YCuThTe4 (yttrium copper thorium telluride) (No. 10)
functional: ML-r2SCAN and r2SCAN+rVV10
static dielectric constant ε0: 15

DyHo7Cd4S16 (C2/m), (131) surface, from the bulk band edges
functional: ML-r2SCAN
remark: 4f levels left out
ionization energy: 6.1 eV

non-crystalline ZrO2–SiO2 (89 mol% ZrO2, 11 mol% SiO2)
functional: ML-r2SCAN
remark: a learned potential made the glass
zero-frequency dielectric constant: 21

Cs2LiBiBr6 (Fm-3m), neutral Br vacancy, Br-rich
functional: ML-r2SCAN+rVV10
E_f: 2.7 eV